Machine-learning estimates, not calculations

formula & system & theory & remark & transition level above valence band (0/-2) [eV] \\
\hline
monoclinic HfO2 & Cu at an interstitial site in the first coordination shell of the Nb_Hf substitutional defect & ML-estimated HSE06 & shallow levels aren't counted & 5.13 \\